These calculated values have been blurred a little, so none is exact

Q: What does approximate HSE06 give for Si on As's site next to a vacancy of As in cubic BAs in F-43m (remark: Si_As–v_As(-1) can rearrange into a lower defect; Si_As–v_As(-2) can rearrange into a lower defect)?
A: The transition level above valence band (-1/-2) is 1.56 eV.

Q: What does approximate HSE06 give for C on N's site in h-BN in P63/mmc?
A: The transition level below conduction band (0/-1) is 3.45 eV.

Q: What does approximate HSE06 give for a gallium-on-arsenic antisite next to arsenic-site selenium in AsGa (remark: at or just beyond a band edge in HSE06)?
A: The transition level below conduction band (+2/+1) is 1.5 eV.

Q: What does approximate HSE06 give for hafnium-site indium next to a missing oxygen atom in monoclinic HfO2?
A: The transition level above valence band (+2/+1) is -0.12 eV.

Q: What does approximate HSE06 give for oxygen-site fluorine next to lanthanum-site yttrium in hexagonal La2O3?
A: The binding energy (positive if they attract) (F_O(+1) + Y_La(0) → F_O–Y_La(+1)) is 0.41 eV.

Task: estimate the approximate HSE06 result for oxygen-site carbon next to a gallium interstitial in monoclinic Ga2O3.
Answer: transition level above valence band (+3/+1) 2.44 eV

Q: What does approximate HSE06 give for migration of the boron interstitial in TeZn (q = -1)?
A: The migration barrier (in all three dimensions) is 0.66 eV.

Q: What does approximate HSE06 give for aluminum-site beryllium next to aluminum-site magnesium in AlN?
A: The binding energy (positive if they attract) (Be_Al(0) + Mg_Al(0) → Be_Al–Mg_Al(0)) is 0.12 eV.